README: all listed values are machine-learned estimates of what the stated method would give and should not be cited as calculations or measurements. Some random noise has been added.

Method: surrogate r2SCAN meta-GGA; property: dopant segregation energy (positive if the dopant prefers the semiconductor interior to every interface site); structure: the CoSi2 (fluorite type)/Ge (100) heterointerface hosting a single W interstitial (remark: an idealized interface); value: -4.2 eV.
Method: surrogate r2SCAN meta-GGA; property: minimum segregation energy (interface minus semiconductor interior, at the most favourable site); structure: interstitial Sc at the buried interface of amorphous Zr0.6Tm0.4O1.54N0.17-covered Si (100) (remark: an idealized interface; a learned potential made the glass); value: -8.40 eV.
In the surrogate r2SCAN meta-GGA description of an interstitial vanadium atom at the interface of Ge (111) with an overlayer of ZrSi2 (remark: an idealized interface), the minimum segregation energy (interface minus semiconductor interior, at the most favourable site) is about -2.0 eV.
Surrogate r2SCAN meta-GGA | Mo at an interstitial site at the boundary between Si (111) and a film of TiPt3 (remark: an idealized interface) | segregation energy (energy change on moving the dopant from inside the semiconductor to its most stable interface site) | -1.89 eV
Q: What is the surrogate r2SCAN meta-GGA interface segregation energy (referenced to the dopant inside the semiconductor, negative if the best interface site attracts it) for the Zn interstitial at an interface site in the TiPt3/Si (111) stack (remark: an idealized interface)? A: about -2.75 eV.
Next is substitutional Sb at the boundary between SiGe (100) and a film of Yb (remark: an idealized interface), where surrogate r2SCAN meta-GGA puts the interface segregation energy (lowest-energy interface site minus semiconductor bulk site) at -1.5 eV.
For Pd3B on Si (100) with the Pd_i defect at the interface (remark: an idealized interface), surrogate r2SCAN meta-GGA gives the segregation energy (best interface site versus semiconductor bulk, negative values favour pile-up) as -2.0 eV.
